Estimates for ideal, clean interfaces

interface between CuAu(101) and TiSi(001) (FeB structure) | estimated r2SCAN+rVV10 (remark: this method has passed no lab check, and failed one on pairs that react) | interfacial cleavage energy: 2.79 J/m²